{"formula": "Bi3IrO7", "sg": "C2221", "case": "(110) surface", "xc": "ML-DFT (r2SCAN)", "work function [eV]": 4.56}
{"formula": "interface of Ba0.5Ca0.5Hf0.25Sn0.75O3 with BaxSr1−xHfO3 (x = 0.5) grown on KNbO3(001)", "xc": "an ML model of a dielectric-dependent hybrid+SOC", "remark": "this method failed a lab check", "hole barrier from the first layer into the second [eV]": -0.28}
{"formula": "FeRhNbO6", "sg": "I213", "xc": "ML-r2SCAN, with HSE06's ε∞", "static dielectric constant": 46.9}
{"formula": "AlSBr", "sg": "Pca2_1, No. 29", "xc": "ML-r2SCAN and r2SCAN+rVV10", "static dielectric constant": 5.37}